Estimates from a network trained on simulations for possibly hypothetical materials

ML-PBE0 gives C₂₂H₂₄CuN₆O₁₀ in P1̄ a high-frequency dielectric constant of 2.70. ML-r2SCAN gives intermetallic MgHfRhGa in F4̄3m a rigidity modulus of 43.5 GPa. ML-r2SCAN predicts that calcium gallium phosphide (CaGa₂P₂) in P2₁ has a bulk modulus of 65 GPa. ML-r2SCAN gives YTi₃Fe₁₁Ni₃₃Ge₄ in P4/nmm an estimated E_gap of 0.00 eV. ML-r2SCAN gives Sn2YInS5 in Cmc21 a low-frequency dielectric constant of 34.5. ML-HSEsol gives scandium zinc mercury selenide (ScZn₈Hg₃Se₁₂) in P1 an E_f of -0.74 eV/atom. ML-r²SCAN, quasi-harmonic to first order predicts that Ta10Nb3Ga3Si3C6 in Pmmn has an average linear CTE at 300 K (r2SCAN) of 6.1 ppm/°C. ML-r2SCAN gives SnGe₂Se₆(010) in C2/c (from the bulk band edges) an ionisation energy of 5.83 eV. ML-HSE06 + SOC gives the interface of AlAs₀.₂₅P₀.₇₅ with GaAs₀.₆₈₇₅P₀.₃₁₂₅, strained to AlAs₀.₃₁₂₅P₀.₆₈₇₅ (001) (remark: this method failed a lab check) a band offset VBM(AlAs₀.₂₅P₀.₇₅) − VBM(GaAs₀.₆₈₇₅P₀.₃₁₂₅) of -0.87 eV. ML-r²SCAN+U gives CeB4O6(OH)2Br in Cc (remark: without LO-TO splitting) a highest phonon wavenumber at q = 0 (without LO–TO splitting) of 3647 cm-1. ML-r2SCAN gives a Ni₃Be gate electrode on a-ZrO₂, interfacial oxygen 7 nm⁻² (remark: a learned potential made the glass) a work of separation W_sep without relaxation of 3.56 J/m2. ML-r2SCAN gives terbium chromium silicide (TbCrSi) in Pnma a ħω_p of 1.71 eV. ML-r2SCAN gives In₂GeTe in I4̄2d (temperature: 300) a direction-averaged phonon thermal conductivity of the isotopically pure crystal at 300 K from the Boltzmann transport equation with r2SCAN of 5.7 W/(m·K). ML-r²SCAN+rVV10 with HSE06 band edges gives monolayer HfS2 on Mo(100) (remark: this method failed a lab check) an n-SBH of 0.44 eV. ML-r²SCAN with HSE06 band edges gives TiRh₃ on top of Si (110), with Zr segregated at the interface (remark: this method failed a lab check) an n-SBH of 0.58 eV. ML-r2SCAN predicts that crystalline Zr3TiN4 on amorphous HfO2 (remark: a learned potential made the glass; this method failed a lab check) has a metal gate effective work function of 3.45 eV. ML-r2SCAN predicts that amorphous silicon yttrium aluminum oxide (Y/(Si+Y+Al) = 0.29, Al/(Si+Y+Al) = 0.04) (remark: a learned potential made the glass) has a total dielectric constant (electronic + ionic) of 7.6. ML-r²SCAN+rVV10 predicts that amorphous Sb46As18Se36 (remark: a learned potential made the glass) has an energy of formation of -0.04 eV/atom. ML-HSE06 predicts that F on O's site in BeAlBO4 in Cmcm (remark: further charges may be stable) has a (+/0) level relative to the valence band maximum of 6.59 eV. ML-r²SCAN+rVV10 with HSE06 band edges gives Cl on Se's site in WSeS in C2/c (in the growth that favours it most) (remark: further charges may be stable) an E_form (E_F at midgap) of 0.96 eV. ML-r²SCAN+rVV10 predicts that MgO (100) (Fm3̄m) covered by Ag₃PO₄ (110) (P4̄3n), coincidence cell 2 (remark: this method failed a lab check) has an interfacial work of separation of 0.93 J/m2. ML-r²SCAN with HSE06 band edges predicts that F on O's site in HfW2O8 in P213 (remark: further charges may be stable) has a (+/0) level relative to the valence band maximum of 4.03 eV. ML-r2SCAN gives potassium sodium neptunium oxide (KNaNp₂O₆) in Fm3̄m a bulk modulus of 114 GPa. ML-r2SCAN predicts that intermetallic Y₅Rh₂Zn in I4/mcm has a ħω_p of 2.27 eV. ML-PBE0 gives BaCd₇Ga₄Nb₄O₂₄ in P4̄ an estimated E_gap of 4.46 eV. an ML model of a learned potential predicts that amorphous Ge29S14Se57 has a specific mass of 3.60 g/cm^3. ML-r²SCAN with hybrid band edges gives a film of a-In₂O₃ on single-layer WS₂ (remark: a learned potential made the glass; this method failed a lab check) an electron injection barrier of -1.35 eV. ML-r²SCANh gives mercury cadmium telluride (Hg₂CdTe₃) in Cc a low-frequency dielectric constant of 17.3. ML-r²SCAN+rVV10 with HSE06 band edges gives Co on La's site in LaInGeO4 in P21 (in the growth that favours it most) (remark: further charges may be stable) an E_form (E_F at midgap) of 1.44 eV. ML-r2SCAN gives Hf3Ti40Si9C4 in Pmma a rigidity modulus of 79 GPa. an ML model of a dielectric-dependent hybrid + SOC gives the interface of KNbO₃ with Ba₀.₅Pb₀.₅HfO₃, strained to PrScO₃ (001) (remark: this method failed a lab check) a band offset VBM(KNbO₃) − VBM(Ba₀.₅Pb₀.₅HfO₃) of -0.45 eV. ML-r2SCAN predicts that CdAl₂SiN₄ in I4̄2m (at 300 K) has a lattice thermal conductivity κ_l in the absence of isotopic disorder of 53 W/(m·K).